In place of calculations or measurements, all entries below give a machine-learned model's estimate of what the named method would yield. Some random noise has been added.

The entry for a layer of Al(111) on a substrate of Ti-terminated aluminium diboride-structured TiB₂(0001) with 1.1e15 O atoms per square centimetre sandwiched between them (remark: not checked against measurements) records the surrogate r²SCAN work of separation as 1.6 J m⁻².
The surrogate HSE06 number for the capture energy (drop in energy on adding one neutral interstitial to the neutral cluster) of a vacant site bordered by three Be in substitutional positions in Si-I with a single Ag interstitial attached is 3.7 eV.
As for a film of Ir(111) on rutile-structured RuO₂(110) with a sheet density of 1.3e15 N atoms per cm² at the interface (remark: this method has passed no lab check, and failed one on pairs that react), the relaxed film-substrate work of separation with surrogate r²SCAN+rVV10 comes out at 0.28 J m⁻².
For the (Si_O–Crᵢ) defect complex in rutile (titanium dioxide), surrogate HSE06 gives the association energy (isolated defects minus complex) for neutral pair from neutral constituents as 0.80 eV.
If you need the relaxed work of separation (cost per unit area of detaching the film, with the impurity on the more favourable face) for Cr(110) in contact with X2 oxyorthosilicate-structured Y₂SiO₅(001) across an interface containing 7.6 Cl atoms per square nanometre (remark: this method failed a lab check: a work of adhesion's change between two substrates), surrogate r²SCAN+rVV10 gives 0.5 J m⁻².
Note on a complex of a Na atom occupying a Ge lattice site and a F interstitial in zinc blende SiGe (ordered alloy structure): E$_{bind}$ for neutral defects (isolated defects minus complex) with surrogate HSE06 is 2.1 eV.
The entry for Pt at an interstitial site at the interface of TaV₂ on Si(110) (remark: an idealized interface) records the surrogate r²SCAN segregation energy (energy change on moving the dopant from inside the semiconductor to its most stable interface site) as -2.1 eV.
Turning to a single In atom replacing Si at the Si(111) face beneath a layer of Os (remark: an idealized interface), the surrogate r²SCAN bulk-to-interface transfer energy (dopant energy at the best interface site minus that in the semiconductor) amounts to about -1.2 eV.
